CuNbMo2S6 [Pnma] by ML-r²SCAN+rVV10 -> estimated energy gap 0.56 eV
La4Bi8BrCl3O16 [C2] by ML-DFT-HSE06 -> electronic contribution to the dielectric constant 4.82
Sr3In2Sn9 [Immm], (010) surface by ML-DFT-r2SCAN -> work function φ 3.70 eV
Nb3N [P6_322], (11-22) surface by ML-DFT-r2SCAN -> surface formation energy 2.54 J/m²